Learned estimates of DFT results for possibly hypothetical materials (not first-principles results):

## P-3m1 La2O3(0001) on P4/nmm SnO(001)
ML-r2SCAN+rVV10 results
interface dipole: -0.04 eV

## P63/mmc Tb(10-10) on P-31m Li2ZrF6(10-10)
ML-r2SCAN+rVV10 results
interface dipole: 0.85 eV

## cubic SrF$_2$(111) grown on tetragonal GeO$_2$(100)
ML-r2SCAN+rVV10 results
interface dipole: -1.65 eV

## P2/c ScNbO4(110) on P63/mmc MoSe2(0001)
ML-r2SCAN+rVV10 results
interface dipole: 0.14 eV